{"formula": "ZrSiSe(001)/TaRuSb(110)", "xc": "ML-r2SCAN+rVV10 with HSE06 band edges", "remark": "this method failed a lab check", "ΦBn [eV]": 0.69}
{"formula": "Co2MnSi(110)/GaSb(100)", "xc": "ML-r2SCAN+rVV10 with HSE06 band edges", "remark": "this method failed a lab check", "ΦBn [eV]": 0.60}
{"formula": "TaNi2(110)/orthorhombic SrZrO3(010)", "xc": "ML-r2SCAN+rVV10 with HSE06 band edges", "remark": "this method failed a lab check", "ΦBn [eV]": 1.59}
{"formula": "Gd2BiO2(101)/NaTlO2(10-11)", "xc": "ML-r2SCAN+rVV10 with HSE06 band edges", "remark": "this method failed a lab check; 4f levels left out", "ΦBn [eV]": -0.47}
{"formula": "YNi2(110)/HfO2(010) [Pbca], fit 2", "xc": "ML-r2SCAN+rVV10 with HSE06 band edges", "remark": "this method failed a lab check", "ΦBn [eV]": 1.42}
{"formula": "NbGa3(001)/PrBr3(10-11)", "xc": "ML-r2SCAN+rVV10 with HSE06 band edges", "remark": "this method failed a lab check; 4f levels left out", "ΦBn [eV]": 1.28}
{"formula": "R-3m PtCoO2(0001) on P-62m SrAs(10-10)", "xc": "ML-r2SCAN+rVV10 with HSE06 band edges", "remark": "this method failed a lab check", "ΦBn [eV]": 0.06}
{"formula": "Pd7Se2(10-1)/BaSiO3(001)", "xc": "ML-r2SCAN+rVV10 with HSE06 band edges", "remark": "this method failed a lab check", "ΦBn [eV]": 3.28}
{"formula": "LaRh2(100)/MgB9N(0001)", "xc": "ML-r2SCAN+rVV10 with HSE06 band edges", "remark": "this method failed a lab check", "ΦBn [eV]": 1.21}
{"formula": "P63/mmc PtSb(10-10) on I4/mmm Ba2ZrS4(001)", "xc": "ML-r2SCAN+rVV10 with HSE06 band edges", "remark": "this method failed a lab check", "ΦBn [eV]": -0.17}
{"formula": "Pt6Si5(001)/Au2O3(010)", "xc": "ML-r2SCAN+rVV10 with HSE06 band edges", "remark": "this method failed a lab check", "ΦBn [eV]": 1.18}
{"formula": "I4/mcm Ir3Si(001) on P212121 BaGeO3(001)", "xc": "ML-r2SCAN+rVV10 with HSE06 band edges", "remark": "this method failed a lab check", "ΦBn [eV]": 1.19}
{"formula": "Ru(10-11)/NaBr(100)", "xc": "ML-r2SCAN+rVV10 with HSE06 band edges", "remark": "this method failed a lab check", "ΦBn [eV]": 1.62}
{"formula": "HfB2(10-11)/Cu2GeSe3(010)", "xc": "ML-r2SCAN+rVV10 with HSE06 band edges", "remark": "this method failed a lab check", "ΦBn [eV]": -0.07}
{"formula": "Fm-3m Co(111) on Fddd RuAl2(111)", "xc": "ML-r2SCAN+rVV10 with HSE06 band edges", "remark": "this method failed a lab check", "ΦBn [eV]": 0.82}
{"formula": "TaSe3(10-1)/Cu2SnS3(010)", "xc": "ML-r2SCAN+rVV10 with HSE06 band edges", "remark": "this method failed a lab check", "ΦBn [eV]": 0.11}